Machine-learning estimates, not calculations

orthorhombic ThSe2 (100) on a tetragonal AgLaOS (001) substrate was studied in ML-estimated r2SCAN+rVV10, where its W_sep equals 0.77 J/m2. Within ML-estimated r2SCAN+rVV10, cubic ScPt3 (110) on a cubic PdGa (110) substrate is found to have a W_sep of 4.1 J/m2.